These calculated values have been blurred a little, so none is exact

1. crystalline InGaZnO4, with Ga and Zn ordered in rows, Ga on Zn's site next to a vacancy of O: approximate HSE06 depth of the +3/+1 level below the CBM 0.93 eV
2. alpha-quartz GeO2, Ti substituting for Ge: approximate HSE06 depth of the +1/0 level below the CBM 4.87 eV